Estimated by a model fitted to DFT

When cubic ThSe(100) deposited on cubic TiC(100) is calculated with ML-estimated r2SCAN+rVV10, the ideal work of separation (W_sep) is 1.67 J/m².